Estimated by a model fitted to DFT

surrogate r2SCAN predicts that interstitially diffusing Ni with charge +1 in Al2O3 [C2/m] (θ-phase) has a rate-limiting migration barrier of 0.15 eV.
ML-predicted HSE06 predicts that vacancy-mediated Ga_Ge (V_Ge partner) [-1] in Ge (diamond-cubic) has a diffusion barrier of 1.2 eV.